These calculated values have been blurred a little, so none is exact.

Note that the approximate DFT (r2SCAN) solute-vacancy binding energy (positive if they attract) for vacancy-assisted diffusion of substitutional aluminum on molybdenum sites in cubic Mo (Im-3m, no. 229, bcc) is 0.12 eV.
The solute-vacancy binding energy (positive if they attract) for Pt migration by the vacancy mechanism in Au (Fm-3m, fcc, on Au's site, paired with a vacancy of Au), according to approximate DFT (r2SCAN), is about 0.02 eV.
The short answer is that the approximate DFT (r2SCAN) solute-vacancy binding energy (positive if they attract) for vacancy-assisted diffusion of substitutional magnesium on silver sites in cubic Ag (Fm-3m, no. 225, fcc) is about 0.02 eV.
In this work, the solute-vacancy binding energy (positive if they attract) for vacancy-assisted diffusion of substitutional molybdenum on gold sites in cubic Au (Fm-3m, no. 225, fcc) at the approximate DFT (r2SCAN) level is about 0.02 eV.
Next is vacancy-assisted diffusion of substitutional gold on rhodium sites in cubic Rh (Fm-3m, no. 225, fcc), where approximate DFT (r2SCAN) puts the solute-vacancy binding energy (positive if they attract) at 0.26 eV.
